{"formula": "AsO3Sr", "sg": "R-3, rhombohedral", "case": "neutral vacant O site (Va_{O}), at the O-rich extreme", "xc": "ML-DFT (r2SCAN)", "formation energy [eV]": 2.7}
{"formula": "S4SiZn2", "sg": "R-3, rhombohedral", "xc": "ML-hybrid DFT (HSE06)", "electronic dielectric constant": 4.9}
{"formula": "junction between BaxSr1−xZrO3 (x = 0.5) and Ba0.5Sr0.5Hf0.25Ti0.75O3 (substrate: Ba0.5Ca0.5ZrO3(001))", "xc": "an ML model of a dielectric-dependent hybrid with spin–orbit coupling", "remark": "this method failed a lab check", "valence-band offset (Ba0.5Sr0.5ZrO3 minus Ba0.5Sr0.5Hf0.25Ti0.75O3) [eV]": -0.7}
{"formula": "benitoite-type BaTiSi3O9(0001) grown on cubic InP(111)B", "xc": "ML-r2SCAN+rVV10 with HSE06 band edges", "valence-band offset (BaTiSi3O9 minus InP) [eV]": -2.6}
{"formula": "Ge4Mg4O20Ti3Zr", "sg": "P-1, triclinic", "xc": "ML-DFT (r2SCAN)", "high-frequency dielectric constant ε∞ (r2SCAN)": 4.1}
{"formula": "alumina (Al2O3)", "sg": "C2/m, monoclinic", "case": "Fe incorporated on the Al sublattice (Fe_{Al})", "xc": "ML-hybrid DFT (HSE06)", "remark": "further charges may be stable", "transition level ε(0/−) measured from the VBM [eV]": 3.8}
{"formula": "As9Cu4La2Pd17(10-10) surface", "sg": "R-3c, rhombohedral", "xc": "ML-DFT (r2SCAN)", "vacuum work function [eV]": 4.5}
{"formula": "CuLa3S7Si", "sg": "P6_3, hexagonal", "case": "Sc incorporated on the La sublattice (Sc_{La})", "xc": "ML-hybrid DFT (HSE06)", "remark": "further charges may be stable", "transition level ε(+/0) measured from the VBM [eV]": 0.1}